* Pnma NiGe(101) on P43212 Cu2S(101): ML-r²SCAN+rVV10 with HSE06 band edges (remark: this method failed a lab check) n-type Schottky barrier 0.64 eV
* Pm-3m ScPd3(100)/Cm B4C(010): ML-r²SCAN+rVV10 with HSE06 band edges (remark: this method failed a lab check) n-type Schottky barrier 2.36 eV
* Cmcm NiB(010) on Pbca ZnAs(001), fit 3: ML-r²SCAN+rVV10 with HSE06 band edges (remark: this method failed a lab check) n-type Schottky barrier 0.84 eV
* Fd-3m YIr2(100) on P-31m BaAs2O6(10-12): ML-r²SCAN+rVV10 with HSE06 band edges (remark: this method failed a lab check) n-type Schottky barrier 0.92 eV
* Fm-3m Al(110)/Pnma SrHfO3(001): ML-r²SCAN+rVV10 with HSE06 band edges (remark: this method failed a lab check) n-type Schottky barrier 1.46 eV
* Im-3m W(110)/Pnma LaRhO3(100), fit 2: ML-r²SCAN+rVV10 with HSE06 band edges (remark: this method failed a lab check) n-type Schottky barrier 0.66 eV
* Pm-3m ScAl3(110)/Pmc21 ScAlN2(100) [wurtzite (11-20)]: ML-r²SCAN+rVV10 with HSE06 band edges (remark: this method failed a lab check) n-type Schottky barrier 1.64 eV
* Im-3m K(100) on C2/c Y2MoO6(100): ML-r²SCAN+rVV10 with HSE06 band edges (remark: this method failed a lab check) n-type Schottky barrier 0.38 eV